| compound | symmetry | method | result |
|---|---|---|---|
| In3B2As5 | P4/m | ML-r²SCAN+rVV10 | direction-averaged coefficient of linear thermal expansion (CLTE) at 300 K 5.9 ppm/°C |
| Sr2GeBi2SbAu3 | F-43m | ML-r²SCAN | direction-averaged coefficient of linear thermal expansion (CLTE) at 300 K 18.0 ppm/°C |
| Ca6RuPbO11 | Cmm2 | ML-r²SCAN, quasi-harmonic to first order | αV/3 at 300 K (r2SCAN) 10.0 ppm/°C |
| Ho4CdS7 | Cm | ML-r²SCAN, quasi-harmonic to first order | αV/3 at 300 K (r2SCAN) 12.1 ppm/°C |
| Hf3Mg6Ga2O3 | R32 | ML-r²SCAN | direction-averaged coefficient of linear thermal expansion (CLTE) at 300 K 12.2 ppm/°C |
| Zn4Ga7Sn4BAs16 | I-42m | ML-r²SCAN+rVV10, quasi-harmonic to first order | αV/3 at 300 K (r2SCAN) 6.4 ppm/°C |
| B3O3N | R32 | ML-r²SCAN, quasi-harmonic to first order | αV/3 at 300 K (r2SCAN) 8.4 ppm/°C |
| Mn4SiO10 | P-421m | ML-r²SCAN+rVV10, quasi-harmonic to first order | αV/3 at 300 K (r2SCAN) 4.9 ppm/°C |
| LiAg2BTe3 | I-42d | ML-r²SCAN+rVV10 | direction-averaged coefficient of linear thermal expansion (CLTE) at 300 K 11.0 ppm/°C |
| Zr6Ge2B | P-62m | ML-r²SCAN, quasi-harmonic to first order | αV/3 at 300 K (r2SCAN) 7.7 ppm/°C |
| C16H18O8Zn | P-1 | ML-r²SCAN | direction-averaged coefficient of linear thermal expansion (CLTE) at 300 K 17.4 ppm/°C |
| Sc8V3Si6Ge2Ru | C2/m | ML-r²SCAN, quasi-harmonic to first order | αV/3 at 300 K (r2SCAN) 9.2 ppm/°C |
| Hf2Al2Co | R-3m | ML-r²SCAN, quasi-harmonic to first order | αV/3 at 300 K (r2SCAN) 8.7 ppm/°C |
| SrNiZn11 | C2/m | ML-r²SCAN | direction-averaged coefficient of linear thermal expansion (CLTE) at 300 K 19.9 ppm/°C |
| Os2ScPb | Cm | ML-r²SCAN | direction-averaged coefficient of linear thermal expansion (CLTE) at 300 K 8.9 ppm/°C |
| NbW3 | Fm-3m | ML-r²SCAN | direction-averaged coefficient of linear thermal expansion (CLTE) at 300 K 4.7 ppm/°C |
| Ti2Zn6W4Au3 | I41/amd | ML-r²SCAN, quasi-harmonic to first order | αV/3 at 300 K (r2SCAN) 10.3 ppm/°C |
| Ac4Ti3O12 | Ama2 | ML-r²SCAN | direction-averaged coefficient of linear thermal expansion (CLTE) at 300 K 9.6 ppm/°C |
| F6O | R-3m | ML-r²SCAN, quasi-harmonic to first order | αV/3 at 300 K (r2SCAN) 38.1 ppm/°C |
| Ti4WC5 | R-3m | ML-r²SCAN | direction-averaged coefficient of linear thermal expansion (CLTE) at 300 K 6.2 ppm/°C |
| PtTe | P63/mmc | ML-r²SCAN, quasi-harmonic to first order | αV/3 at 300 K (r2SCAN) 12.9 ppm/°C |
| ordered Hg0.25Cd0.75O | Pmn21 | ML-r²SCAN | direction-averaged coefficient of linear thermal expansion (CLTE) at 300 K 3.4 ppm/°C |
| BaSnAs2 | I-42d | ML-r²SCAN+rVV10 | direction-averaged coefficient of linear thermal expansion (CLTE) at 300 K 12.3 ppm/°C |
| Li4TeO5 | Pmn21 | ML-r²SCAN, quasi-harmonic to first order | αV/3 at 300 K (r2SCAN) 17.1 ppm/°C |
| Ta4Ag3Cu4Au2 | P-3m1 | ML-r²SCAN, quasi-harmonic to first order | αV/3 at 300 K (r2SCAN) 12.8 ppm/°C |
| C44H26 | P-1 | ML-r²SCAN | direction-averaged coefficient of linear thermal expansion (CLTE) at 300 K 19.9 ppm/°C |
| BeAc2O4 | R-3 | ML-r²SCAN, quasi-harmonic to first order | αV/3 at 300 K (r2SCAN) 8.7 ppm/°C |
| samarium scandate (SmScO3) | R-3 | ML-r²SCAN, quasi-harmonic to first order | αV/3 at 300 K (r2SCAN) 6.8 ppm/°C |
| Mg20Ga15Pd3Pt2 | Cmcm | ML-r²SCAN | direction-averaged coefficient of linear thermal expansion (CLTE) at 300 K 18.0 ppm/°C |
| Li8TiS6 | P63cm | ML-r²SCAN+rVV10 | direction-averaged coefficient of linear thermal expansion (CLTE) at 300 K 20.6 ppm/°C |
| Sr3YAl4Cu8Pd10 | Cmmm | ML-r²SCAN | direction-averaged coefficient of linear thermal expansion (CLTE) at 300 K 13.9 ppm/°C |
| LaNd2SbCl4O4 | P-1 | ML-r²SCAN, quasi-harmonic to first order | αV/3 at 300 K (r2SCAN) 14.0 ppm/°C |